Tl5BrCl4 in R-3m, rhombohedral; ML-r2SCAN+rVV10 shifted to the HSE06 gap; RI at 589 nm (polarization ⊥ c): 2.24